compound & functional & density [g/cc] \\
\hline
a-As–Sb–Te–Se (27 at.% As, 6 at.% Sb, 20 at.% Te and 47 at.% Se) & an ML model of a learned potential & 4.74 \\